Rough figures, taken from calculations and perturbed at random.

In the approximate DFT-HSE06 description of a Mg–vacancy defect pair (Mg_In–Va_O) in c-indium sesquioxide, the pair binding energy for neutral pair from neutral constituents (isolated defects minus complex) is about 2.52 eV.
As for Be on Si's site next to Sc on Si's site in 4H-SiC (P63mc) (remark: Be_Si–Sc_Si can rearrange into a lower defect), the pair binding energy for neutral pair from neutral constituents (isolated defects minus complex) with approximate DFT-HSE06 comes out at about 0.70 eV.
The table lists the approximate DFT-HSE06 pair binding energy for neutral pair from neutral constituents (isolated defects minus complex) for a Hf–Zn defect pair (Hf_Ga–Zn_Ga) in monoclinic gallia as 3.22 eV.
The value we adopt for the approximate DFT-HSE06 pair binding energy for neutral pair from neutral constituents (isolated defects minus complex) of a Cd–N defect pair (Cd_Ga–N_P) in gallium monophosphide is about 1.16 eV.
The table lists the approximate DFT-HSE06 pair binding energy for neutral pair from neutral constituents (isolated defects minus complex) for Sc on Hf's site next to Sr on Hf's site in HfZrO4 (Pc, an ordered alloy) as 0.7 eV.
For O on Se's site next to Ta on W's site in 2H-WSe2 (P63/mmc), we find the approximate DFT-HSE06 pair binding energy for neutral pair from neutral constituents (isolated defects minus complex) to be about 0.40 eV.
Approximate DFT-HSE06 pair binding energy for neutral pair from neutral constituents (isolated defects minus complex) for Ge on Si's site next to Ge on Si's site in 4H-SiC (P63mc): 0.03 eV.
Applied to a H–O defect pair (H_i–O_i) in baddeleyite-type hafnium dioxide, approximate DFT-HSE06 gives the pair binding energy for neutral pair from neutral constituents (isolated defects minus complex) as 3.35 eV.
The table lists the approximate DFT-HSE06 pair binding energy for neutral pair from neutral constituents (isolated defects minus complex) for a La–Ta defect pair (La_Zr–Ta_Zr) in monoclinic zirconium oxide as 4.59 eV.
If you need the pair binding energy for neutral pair from neutral constituents (isolated defects minus complex) for a Ge–Ti defect pair (Ge_Al–Ti_Al) in α-aluminium oxide (R-3c), approximate DFT-HSE06 gives 0.40 eV.
For Cl on C's site next to P on Si's site in 4H-SiC (P63mc), we find the approximate DFT-HSE06 pair binding energy for neutral pair from neutral constituents (isolated defects minus complex) to be about 1.96 eV.
Approximate DFT-HSE06 puts the pair binding energy for neutral pair from neutral constituents (isolated defects minus complex) for As on Si's site next to P on Si's site in diamond cubic Si (Fd-3m) at 0.0 eV.
